Calculated results with some random noise added

Formula	Symmetry	Case	Method	Remark	Result
monoclinic HfO2	P2_1/c	complex formed by a substitutional nitrogen impurity at the oxygen site and a substitutional silicon impurity at the hafnium site (N_O–Si_Hf)	approximate HSE06 hybrid DFT	-	E_bind for N_O•• + Si_Hf× -> (N_O–Si_Hf)•• (positive = bound) 2.2 eV
wurtzite ZnO	P63mc	Ag on Zn's site next to Mg on Zn's site	approximate HSE06 hybrid DFT	-	E_bind for Ag_Zn× + Mg_Zn× -> (Ag_Zn–Mg_Zn)× (positive = bound) -0.19 eV
α-Al2O3	R-3c	Ca on Al's site next to Ca on Al's site	approximate HSE06 hybrid DFT	the host may rearrange around Ca_Al–Ca_Al(+1)	E_bind for Ca_Al× + Ca_Al• -> (Ca_Al–Ca_Al)• (positive = bound) 0.73 eV
monoclinic ordered Hf0.5Zr0.5O2	Pc	complex formed by a substitutional tungsten impurity at the hafnium site and an oxygen-site vacancy (W_Hf–V_O), chemically ordered alloy	approximate HSE06 hybrid DFT	some electrons of W_Hf–v_O(-4) may be the host's own; some electrons of W_Hf(-6) may be the host's own; W_Hf(-6) may not be converged; the host may rearrange around W_Hf(-6)	E_bind for n-type limit, EF = Ec (positive = bound) 1.03 eV